Properties predicted by machine learning for real and hypothetical materials:

At the ML-r²SCAN level, Ba3HfO5 (space group #129) (remark: without LO-TO splitting) shows a top zone-centre optical mode of 736 cm-1.
At the ML-r²SCAN level, a (010) slab of RaBa2PbTe4 (space group #65) (from the bulk band edges) shows an E_vac − E_VBM of 4.60 eV.